Estimated by a model fitted to DFT

crystal & functional & remark & W_sep [J/m²] \\
\hline
Pb (001) deposited on CaO (110) & estimated r2SCAN+rVV10 & this method failed a lab check: a work of adhesion's change between two substrates & 0.9 \\
TbVO4 (110) [I41/amd] grown on CaH2 (001) [Pnma] & estimated r2SCAN+rVV10 & - & 0.98 \\
TmIn3 (110) [Pm-3m] grown on IrSb3 (110) [Im-3] & estimated r2SCAN+rVV10 & this method failed a lab check: work of separation & 2.13 \\
Mo3Al2C (100) [P4132] grown on YSi2 (11-20) [P6/mmm] & estimated r2SCAN+rVV10 & - & 2.75 \\
CuAu(101) on HfC(110) (rock salt structure) & estimated r2SCAN+rVV10 & this method has passed no lab check, and failed one on pairs that react & 3.64 \\
BaMg2As2 (0001) [P-3m1] grown on Sb2Te3 (0001) [R-3m] & estimated r2SCAN+rVV10 & - & 0.55 \\
PbI2 (0001) [P63mc] [4H polytype] grown on 4H SiC (0001)B & estimated r2SCAN+rVV10 & - & 0.63 \\
Th (110) [Fm-3m] grown on RbHoSe2 (10-14) [R-3m] & estimated r2SCAN+rVV10 & this method failed a lab check: work of separation & 1.02 \\
Pnnm CuSe2(101) on Pnnm CaCl2(010) & estimated r2SCAN+rVV10 & this method failed a lab check: work of separation & 0.26 \\
ZnS (110) [F-43m] grown on La2TiO5 (001) [Pnma] & estimated r2SCAN+rVV10 & - & 1.34 \\
TiTc (100) [Pm-3m] grown on HfO2 (001) [P42/nmc] & estimated r2SCAN+rVV10 & this method failed a lab check: work of separation & 1.97 \\
Fm-3m YSe(100) on Pm-3m PaIr3(111) & estimated r2SCAN+rVV10 & - & 2.53 \\
HfZrO4 (001) [P21] [ferroelectric hafnia (100)] grown on SiO2 (110) [I-42d] & estimated r2SCAN+rVV10 & - & 3.24 \\
Ta (110) deposited on Mo2C (101) & estimated r2SCAN+rVV10 & this method has passed no lab check, and failed one on pairs that react & 4.95 \\
R-3m PtCoO2(01-12) on P-3m1 NiTe2(0001) & estimated r2SCAN+rVV10 & - & 1.05 \\
SrMg (100) [Pm-3m] grown on Ni5Ge3 (100) [C2] & estimated r2SCAN+rVV10 & - & 2.69 \\